Crystal; Symmetry; Case; Functional; Remark; Result
ScGa5MoPRh; #8; -; ML-r2SCAN; -; zero point energy 33.1 meV/atom
vanadyl trifluoride; #156; H in an interstitial position, at the chemical potential limit most favorable to the defect; ML-r2SCAN with HSE06 band edges; further charges may be stable; formation energy with Fermi level at valence band top (charge +1) -2.90 eV